Approximate values: calculated results with some random noise added.

For a crystalline Nb3MoC4 electrode on HfSiO4, with 7 O/nm² at the interface (remark: a learned potential made the glass), we find the approximate r2SCAN meta-GGA work of separation with slabs frozen at the interface geometry to be 1.16 J/m2.
The short answer is that the approximate r2SCAN+rVV10 unrelaxed interfacial cleavage energy for monolayer WS2 on a TiN(100) electrode is about 0.4 J/m2.
Q: What is the approximate r2SCAN meta-GGA work of separation with slabs frozen at the interface geometry for a Ti3Be electrode on SiO2 (remark: a learned potential made the glass)? A: 3.54 J/m2.
For the work of separation with slabs frozen at the interface geometry for a Ta3Ir electrode on ZrO2 (remark: a learned potential made the glass), the approximate r2SCAN meta-GGA value is about 3.93 J/m2.
For crystalline Hf3ZrC4 on amorphous ZrO2 with 4.5 O/nm² between them (remark: a learned potential made the glass), we find the approximate r2SCAN meta-GGA work of separation with slabs frozen at the interface geometry to be 3.7 J/m2.
The short answer is that the approximate r2SCAN meta-GGA work of separation with slabs frozen at the interface geometry for crystalline TaZrN2 on amorphous ZrO2 with 4.5 O/nm² between them (remark: a learned potential made the glass) is 5.41 J/m2.
In the approximate r2SCAN meta-GGA description of a Ti3Ir electrode on ZrO2 (remark: a learned potential made the glass), the work of separation with slabs frozen at the interface geometry is 4.4 J/m2.
The value we adopt for the approximate r2SCAN+rVV10 unrelaxed interfacial cleavage energy of monolayer Sb2Te3 on NbSe2 is about 0.8 J/m2.
The table lists the approximate r2SCAN meta-GGA work of separation with slabs frozen at the interface geometry for Zr3Mn on amorphous HfSiO4 (remark: a learned potential made the glass) as 2.43 J/m2.
We consider a crystalline Pd3Ir electrode on Al2O3, with 4.5 O/nm² at the interface (remark: a learned potential made the glass), for which the approximate r2SCAN meta-GGA work of separation with slabs frozen at the interface geometry is about 1.74 J/m2.
For a largely disordered PtTl electrode on ZrO2, with 2 O/nm² at the interface (remark: a learned potential made the glass), the work of separation with slabs frozen at the interface geometry at the approximate r2SCAN meta-GGA level of theory is 1.37 J/m2.
Going by approximate r2SCAN+rVV10, the unrelaxed interfacial cleavage energy for monolayer ZrNCl on a Ru(11-20) electrode should be 1.2 J/m2.
With exchange and correlation described by approximate r2SCAN meta-GGA, the work of separation with slabs frozen at the interface geometry for crystalline TaN on amorphous ZrO2 with 2 O/nm² between them (remark: a learned potential made the glass) is 3.12 J/m2.
At the approximate r2SCAN+rVV10 level, the unrelaxed interfacial cleavage energy for monolayer MoSi2N4 on a TaN(110) electrode is 0.97 J/m2.
The approximate r2SCAN meta-GGA functional places the work of separation with slabs frozen at the interface geometry for a BiW electrode on HfO2 (remark: a learned potential made the glass) at 0.59 J/m2.
When monolayer PtS2 on a ZrSiTe electrode is treated with approximate r2SCAN+rVV10, the unrelaxed interfacial cleavage energy is 0.08 J/m2.
With approximate r2SCAN meta-GGA, the work of separation with slabs frozen at the interface geometry for a crystalline NbTiC2 electrode on HfO2, with 4.5 O/nm² at the interface (remark: a learned potential made the glass) is 3.54 J/m2.
We consider a crystalline NbTiN2 electrode on ZrO2, with 7 O/nm² at the interface (remark: a learned potential made the glass), for which the approximate r2SCAN meta-GGA work of separation with slabs frozen at the interface geometry is about 4.50 J/m2.
